ThK2Br6 (No. 147) / ML-r2SCAN+rVV10 and PBEsol+U / static dielectric constant κ: 7.5
Na2USeO7 (Ama2) / ML-r²SCAN / κL (avg., isotopically pure, 300 K, r2SCAN-BTE): 1.03 W/(m K)
Pnma Ni3B(001)/R-3m Bi2Se3(0001) stack / ML-r2SCAN+rVV10 with HSE06 band edges (remark: this method failed a lab check) / Schottky barrier to the conduction band: -0.60 eV
Nb2CS2/PtSe2 monolayer contact / ML-r2SCAN+rVV10 with HSE06 band edges (remark: this method failed a lab check) / Schottky barrier to the conduction band: 1.39 eV
TcSi2BP4 (No. 121) / ML-HSE06+D3 (remark: without LO-TO splitting) / ω_max(Γ): 690 1/cm
I4/mmm Sr2TiO4(001) on Ibam Ba2ZnBi2(110) / ML-r2SCAN+rVV10 with HSE06 band edges / barrier height for holes going from Sr2TiO4 to Ba2ZnBi2: -3.48 eV
melt-quenched amorphous Ti28Se19Te53 / ML-r2SCAN with HSE06's shift (remark: a learned potential made the glass; this method failed a lab check) / estimated Tauc band gap: 1.10 eV
Au(001)/WSi2(001) / ML-r2SCAN+rVV10 (remark: this method failed a lab check) / W_sep: 2.84 J m-2
In0.75Ga0.25As0.75Sb0.25–In0.3125Al0.6875As0.5625Sb0.4375 heterointerface, coherently strained to (001)-oriented InP / ML-HSE06 + spin-orbit coupling (remark: this method failed a lab check) / barrier height for electrons going from In0.75Ga0.25As0.75Sb0.25 to In0.3125Al0.6875As0.5625Sb0.4375: 1.00 eV
melt-quenched amorphous As44S35Se21 / ML-HSE (remark: a learned potential made the glass) / estimated bandgap without tail states: 2.41 eV
Mo6Nb4TiTa4Hf (No. 229) / ML-r²SCAN / shear modulus μ: 52 GPa
MoTa2HfCu2O12 (No. 143) / ML-HSE / static dielectric constant κ: 30.6
Co8Y8Se5S15 (No. 43), (311) surface plane, from the bulk band edges / ML-HSE / E_vac − E_VBM: 5.92 eV
ordered CdS0.5Se0.5 (No. 115), S_Cd / ML-r2SCAN+rVV10 with HSE06 band edges (remark: further charges may be stable) / charge-state transition level (0/+) referenced to the VBM: 0.48 eV
Ni2In3/Si(110) / ML-r²SCAN / interfacial energy: 0.70 J m-2
Ni(001)/WSi2(110) / ML-r2SCAN+rVV10 (remark: this method failed a lab check) / W_sep: 4.81 J m-2